Properties predicted by machine learning for materials that may not exist.

| compound | space group | system | functional | remark | defect formation energy at the valence band maximum (q = -1) [eV] |
|---|---|---|---|---|---|
| WS$_2$ | R3m, #160 | F atom occupying a S lattice site (F$_{S}$), in the growth limit that most favours this defect | ML-r2SCAN+rVV10 with HSE06 band edges | further charges may be stable | 3.09 |
| RuMo$_2$Se$_4$ | P$\bar{1}$, #2 | In atom occupying a Se lattice site (In$_{Se}$), in the growth limit that most favours this defect | ML-r2SCAN with HSE06 band edges | further charges may be stable | 2.34 |
| Cd$_3$(AsO$_4$)$_2$ | P2$_1$/c, #14 | W atom occupying an As lattice site (W$_{As}$), in the growth limit that most favours this defect | ML-r2SCAN with HSE06 band edges | further charges may be stable | 5.54 |
| CsSnSe3 | P-1 | interstitial H, in the growth that favours it most | ML-r2SCAN+rVV10 with HSE06 band edges | further charges may be stable | 3.05 |
| Y2Si2O7 | P21/m | N on O's site, in the growth that favours it most | ML-r2SCAN with HSE06 band edges | further charges may be stable | 4.78 |
| Cd$_8$S$_7$Se | F$\bar{4}$3m, #216 | H atom occupying a Se lattice site (H$_{Se}$), in the growth limit that most favours this defect | ML-r2SCAN+rVV10 with HSE06 band edges | further charges may be stable | 3.87 |
| LiSbF$_6$ | R$\bar{3}$, #148 | O atom occupying a F lattice site (O$_{F}$), in the growth limit that most favours this defect | ML-r2SCAN with HSE06 band edges | further charges may be stable | 7.19 |
| Mg$_4$GeAs$_8$ | I4$_1$/a, #88 | H interstitial defect (H$_{i}$), in the growth limit that most favours this defect | ML-r2SCAN with HSE06 band edges | further charges may be stable | 2.71 |
| Bi$_2$O$_3$ | Pccn, #56 | Sn atom occupying a Bi lattice site (Sn$_{Bi}$), in the growth limit that most favours this defect | ML-r2SCAN with HSE06 band edges | further charges may be stable | 3.58 |
| BiAsSe$_3$ | Pnma, #62 | Se-on-As antisite defect (Se$_{As}$), in the growth limit that most favours this defect | ML-r2SCAN+rVV10 with HSE06 band edges | further charges may be stable | 1.31 |
| MnVO3 | R-3 | F on O's site, in the growth that favours it most | ML-r2SCAN with HSE06 band edges | further charges may be stable | 3.34 |
| BiSbSe$_3$ | Pnma, #62 | Pb atom occupying a Bi lattice site (Pb$_{Bi}$), in the growth limit that most favours this defect | ML-r2SCAN+rVV10 with HSE06 band edges | further charges may be stable | 0.86 |
| PuTl$_8$Zn$_2$Sn$_2$Se$_{12}$ | I$\bar{4}$, #82 | Au atom occupying a Zn lattice site (Au$_{Zn}$), in the growth limit that most favours this defect | ML-r2SCAN with HSE06 band edges | further charges may be stable | 0.94 |
| Bi$_2$Te$_3$ | C2/m, #12 | Bi vacancy defect (Vac$_{Bi}$), in the growth limit that most favours this defect | ML-r2SCAN+rVV10 with HSE06 band edges | further charges may be stable | 1.29 |
| MgSiAs$_2$ | I$\bar{4}$2d, #122 | H interstitial defect (H$_{i}$), in the growth limit that most favours this defect | ML-r2SCAN with HSE06 band edges | further charges may be stable | 2.89 |
| Ca5Si2N6 | C2/m | Si vacancy, in the growth that favours it most | ML-r2SCAN with HSE06 band edges | further charges may be stable | 6.03 |